# ML estimates for known or invented materials (not simulated directly)

| crystal | theory | remark | electron barrier [eV] |
|---|---|---|---|
| Au(111)–single-layer ZrSe$_{3}$ interface | ML-r2SCAN+rVV10 with HSE06 band edges | this method failed a lab check | 0.34 |
| ZrSiSe–single-layer SnSe interface | ML-r2SCAN+rVV10 with HSE06 band edges | this method failed a lab check | 1.40 |
| monolayer PtSe2 on Co(0001) | ML-r2SCAN+rVV10 with HSE06 band edges | this method failed a lab check | 1.05 |
| monolayer WSSe (Se side down) on Zr(0001) | ML-r2SCAN+rVV10 with HSE06 band edges | this method failed a lab check | 0.73 |